Estimates for ideal, clean interfaces

Q: What does estimated r2SCAN+rVV10 give for a L12 ThRh<sub>3</sub>(100)/monoclinic TiO(20-1) stack?
A: The work of separation is 4.67 J/m².

Q: What does estimated r2SCAN+rVV10 give for a perovskite CaSnO<sub>3</sub>(010)/anti-PbCl2-type Cs<sub>2</sub>S(001) stack?
A: The work of separation is 0.66 J/m².

Q: What does estimated r2SCAN+rVV10 give for a hexagonal Nb<sub>5</sub>N<sub>6</sub>(10-10)/cubic YZn(110) stack?
A: The work of separation is 3.43 J/m².

Q: What does estimated r2SCAN+rVV10 give for Fm-3m Al(111) on R-3m Sr3P2O8(01-12) (remark: this method failed a lab check: work of separation)?
A: The work of separation is 0.76 J/m².

Q: What does estimated r2SCAN+rVV10 give for a tetragonal CoPt(101)/hexagonal LiPd(10-10) stack?
A: The work of separation is 3.25 J/m².

Task: estimate the estimated r2SCAN+rVV10 result for a rhombohedral Sr<sub>2</sub>NI(0001)/orthorhombic Sr<sub>2</sub>PdO<sub>3</sub>(001) stack.
Answer: work of separation 0.26 J/m²

Task: estimate the estimated r2SCAN+rVV10 result for I4/mmm MoSi2(110) on Pa-3 RuTe2(111) (remark: this method failed a lab check: work of separation).
Answer: work of separation 1.85 J/m²

Q: What does estimated r2SCAN+rVV10 give for an orthorhombic Y<sub>4</sub>C<sub>5</sub>(110)/cubic BaTe(100) stack (remark: this method failed a lab check: work of separation)?
A: The work of separation is 0.79 J/m².

Task: estimate the estimated r2SCAN+rVV10 result for a hexagonal HfB<sub>2</sub>(0001)/trigonal MgI<sub>2</sub>(0001) stack (remark: this method failed a lab check: work of separation).
Answer: work of separation 0.45 J/m²

Task: estimate the estimated r2SCAN+rVV10 result for P6/mmm TaB2(10-12) on R-3m Y2C(0001).
Answer: work of separation 3.01 J/m²

Task: estimate the estimated r2SCAN+rVV10 result for a cubic CoO(100)/loellingite FeAs<sub>2</sub>(101) stack.
Answer: work of separation 1.1 J/m²

Q: What does estimated r2SCAN+rVV10 give for an orthorhombic LaScO<sub>3</sub>(001)/tetragonal Sr<sub>2</sub>ZnN<sub>2</sub>(001) stack?
A: The work of separation is 0.75 J/m².

Task: estimate the estimated r2SCAN+rVV10 result for P4/mcc TaTe4(100) on Fm-3m ZrN(100).
Answer: work of separation 1.04 J/m²

Task: estimate the estimated r2SCAN+rVV10 result for P4/mbm Nb3B2(100) on Pm-3m CsCl(110) (remark: this method failed a lab check: work of separation).
Answer: work of separation 0.67 J/m²

Q: What does estimated r2SCAN+rVV10 give for P63/mmc Pt2B(0001) on P4/nmm ZrSiS(001)?
A: The work of separation is 1.74 J/m².

Task: estimate the estimated r2SCAN+rVV10 result for F-43m BAs(100) on Fm-3m SrS(100).
Answer: work of separation 0.37 J/m²

Q: What does estimated r2SCAN+rVV10 give for P-3m1 Nd2O2S(0001) on 4H SiC(10-10)?
A: The work of separation is 1.94 J/m².

Q: What does estimated r2SCAN+rVV10 give for a hexagonal Ru(0001)/L12 NbIr<sub>3</sub>(100) stack?
A: The work of separation is 5.74 J/m².

Task: estimate the estimated r2SCAN+rVV10 result for a cubic LaPd<sub>3</sub>(100)/tetragonal ZnF<sub>2</sub>(100) stack (remark: this method failed a lab check: work of separation).
Answer: work of separation 1.46 J/m²

Q: What does estimated r2SCAN+rVV10 give for a fcc Ac(110)/half-Heusler LiAlSi(110) stack (remark: this method failed a lab check: work of separation)?
A: The work of separation is 1.99 J/m².

Task: estimate the estimated r2SCAN+rVV10 result for an AlB2-type YbSi<sub>2</sub>(10-11)/cubic SrHg(111) stack.
Answer: work of separation 1.24 J/m²

Task: estimate the estimated r2SCAN+rVV10 result for a cubic TmMg(110)/cubic ZnS(100) stack (remark: this method failed a lab check: work of separation).
Answer: work of separation 2.16 J/m²

Task: estimate the estimated r2SCAN+rVV10 result for a cubic LiCl(100)/SiO<sub>2</sub>(100) (I-42d) stack.
Answer: work of separation 0.98 J/m²

Task: estimate the estimated r2SCAN+rVV10 result for a rhombohedral BaNiF<sub>6</sub>(11-20)/rhombohedral RbNdS<sub>2</sub>(10-14) stack.
Answer: work of separation 1.03 J/m²

Q: What does estimated r2SCAN+rVV10 give for Pbam Ru5Si3(110) on Fm-3m NaCl(110) (remark: this method failed a lab check: work of separation)?
A: The work of separation is 1 J/m².

Task: estimate the estimated r2SCAN+rVV10 result for a cubic ScAl<sub>3</sub>(100)/orthorhombic GaO<sub>2</sub>H(100) stack (remark: this method failed a lab check: work of separation).
Answer: work of separation 1.59 J/m²

Task: estimate the estimated r2SCAN+rVV10 result for a tetragonal Ti<sub>2</sub>N(111)/trigonal La<sub>2</sub>O<sub>2</sub>Se(0001) stack (remark: this method failed a lab check: work of separation).
Answer: work of separation 1.65 J/m²

Q: What does estimated r2SCAN+rVV10 give for a monoclinic HfS<sub>3</sub>(001)/α-Cr<sub>2</sub>O<sub>3</sub>(01-12) stack?
A: The work of separation is 0.41 J/m².

Q: What does estimated r2SCAN+rVV10 give for P63/mmc Zn(0001) on Pbam Y4C5(110)?
A: The work of separation is 1.62 J/m².

Q: What does estimated r2SCAN+rVV10 give for a WC-type ZrTe(10-10)/cubic NaCl(110) stack (remark: this method failed a lab check: work of separation)?
A: The work of separation is 0.27 J/m².

Q: What does estimated r2SCAN+rVV10 give for a hexagonal Be(0001)/cubic Ge(111) stack (remark: this method failed a lab check: work of separation)?
A: The work of separation is 2.13 J/m².

Task: estimate the estimated r2SCAN+rVV10 result for an orthorhombic SrHfO<sub>3</sub>(010)/cubic NaCl(100) stack.
Answer: work of separation 1.19 J/m²